However they are worded, all statements below give machine-learned estimates of the named method's results, not calculations or measurements. Some random noise has been added.

Estimated binding energy (positive if they attract) (between neutral defects) for the Re(Al)–Taᵢ pair in AlAs (estimated DFT-HSE06): about 1.9 eV.
The binding energy (positive if they attract) (between neutral defects) that estimated DFT-HSE06 assigns to Si on S's site next to interstitial F in zinc-blende ZnS (F-43m) is 2.5 eV.
The estimated DFT-HSE06 result for the binding energy (isolated defects minus complex) for neutral pair from neutral constituents of the Naᵢ-Znᵢ complex in B3 AlAs is 1.0 eV.
The binding energy for neutral defects (energy released on pairing) for Hf on Ga's site next to P on As's site in CuAu-I ordered InGaAs2 (P-4m2, an ordered alloy), according to estimated DFT-HSE06, is 0.5 eV.
We consider Si(S)–As(S) in 2H-WS2 (P63/mmc), for which the estimated DFT-HSE06 E_b (neutral pair from neutral constituents, positive if bound) is 0.2 eV.
With exchange and correlation described by estimated DFT-HSE06, the binding energy Eb for neutral pair from neutral constituents (positive = bound) for the (Au_Si + P_C) complex in zinc-blende carborundum is 2.56 eV.
Density functional theory with estimated DFT-HSE06 puts the complex binding energy for neutral pair from neutral constituents (positive = bound) for Y on In's site next to interstitial vanadium in zinc-blende InP (F-43m) at about 0.6 eV.
With estimated DFT-HSE06, the pair binding energy (neutral pair from neutral constituents, isolated defects minus complex) for Cd_Al–Na_La in rhombohedral LaAlO3 is -0.15 eV.
In the case of interstitial O next to interstitial W in C (Fd-3m), the Eb for neutral pair from neutral constituents (> 0 is attractive) from estimated DFT-HSE06 is 4.77 eV.
As for chlorine in an interstitial position neighboring indium incorporated on the tin sublattice in tetragonal stannous oxide, the binding energy (positive if they attract) (between neutral defects) with estimated DFT-HSE06 comes out at 1.0 eV.
Question: For interstitial Au next to interstitial S in 2H-MoS2 (P63/mmc), what is the binding energy of the complex (neutral pair from neutral constituents, energy cost of separating the pair) in estimated DFT-HSE06? Answer: 0.5 eV.
For a single ruthenium adatom as a nearest neighbour of the bromine-on-Se substitution in single-layer MoSe<sub>2</sub>, we find the estimated DFT-HSE06 neutral-state binding energy to be about 2.5 eV.
